Estimated by a model fitted to DFT

* face-centered cubic Pd(110)/tetragonal Sr2ZnN2(001): ML-predicted r²SCAN+rVV10 (remark: this method failed a lab check: work of separation) interfacial work of separation 1.8 J m-2
* R3m GeTe(11-20) on Fm-3m ScN(100): ML-predicted r²SCAN+rVV10 interfacial work of separation 0.6 J m-2
* orthorhombic Pd2B(010)/cubic ZnS(110): ML-predicted r²SCAN+rVV10 (remark: this method failed a lab check: work of separation) interfacial work of separation 1.1 J m-2
* I41md TaP(101) on P-6m2 WC(11-20): ML-predicted r²SCAN+rVV10 interfacial work of separation 3.7 J m-2
* tetragonal Pt2Si(100)/rhombohedral MgTiO3(01-12): ML-predicted r²SCAN+rVV10 (remark: this method failed a lab check: work of separation) interfacial work of separation 1.2 J m-2
* rutile-type RuO2(110)/cubic ZrN(100): ML-predicted r²SCAN+rVV10 interfacial work of separation 3.7 J m-2
* L12 VRh3(100)/orthorhombic Sr2In2O5(100): ML-predicted r²SCAN+rVV10 (remark: this method failed a lab check: work of separation) interfacial work of separation 2.8 J m-2
* orthorhombic Ta5B6(010)/tetragonal SnO2(110): ML-predicted r²SCAN+rVV10 (remark: this method failed a lab check: work of separation) interfacial work of separation 2.7 J m-2
* delafossite PtCoO2(0001)/cubic ScAl3(100): ML-predicted r²SCAN+rVV10 interfacial work of separation 6.4 J m-2
* P4/mmm NbIr(110) on P63/mmc Dy(10-10): ML-predicted r²SCAN+rVV10 interfacial work of separation 3.6 J m-2
* β-Ta2N(10-10)/orthorhombic ZnGeN2(100): ML-predicted r²SCAN+rVV10 (remark: this method failed a lab check: work of separation) interfacial work of separation 3.4 J m-2
* rhombohedral AlF3(0001)/hexagonal BN(0001): ML-predicted r²SCAN+rVV10 interfacial work of separation 0.2 J m-2
* P-3m1 ZrTe2(0001) on F-43m ZnSe(111)B: ML-predicted r²SCAN+rVV10 (remark: this method failed a lab check: work of separation) interfacial work of separation 0.4 J m-2
* cubic K2O(110)/hexagonal LiO(11-20): ML-predicted r²SCAN+rVV10 interfacial work of separation 1.4 J m-2
* Cmcm NiB(110) on P6/mmm VB2(10-12): ML-predicted r²SCAN+rVV10 interfacial work of separation 4.4 J m-2
* tetragonal CuInSe2(110)/orthorhombic Sr3GeO(100): ML-predicted r²SCAN+rVV10 interfacial work of separation 1.3 J m-2
* P63/mmc Ti2InN(0001) on Fd-3m YNi2(111): ML-predicted r²SCAN+rVV10 interfacial work of separation 3.5 J m-2
* NaCl-type InTe(111)/CrB-type NiB(110): ML-predicted r²SCAN+rVV10 interfacial work of separation 1.7 J m-2
* P21/c Sr2B2O5(001) on R-3 Ba2BiSbO6(11-20): ML-predicted r²SCAN+rVV10 interfacial work of separation 0.7 J m-2
* cubic LaRh2(100)/tetragonal SmSF(001): ML-predicted r²SCAN+rVV10 (remark: this method failed a lab check: work of separation) interfacial work of separation 1.9 J m-2
* tetragonal ZrH2(112)/trigonal La2O3(0001): ML-predicted r²SCAN+rVV10 (remark: this method failed a lab check: work of separation) interfacial work of separation 1.8 J m-2
* α-Co2Si(001)/face-centered cubic Au(110): ML-predicted r²SCAN+rVV10 interfacial work of separation 2.9 J m-2
* F-43m AlAs(100) on Fm-3m AgBr(100): ML-predicted r²SCAN+rVV10 interfacial work of separation 1.1 J m-2
* α-Co2Si(001)/trigonal GeO2(10-11): ML-predicted r²SCAN+rVV10 (remark: this method failed a lab check: work of separation) interfacial work of separation 2.1 J m-2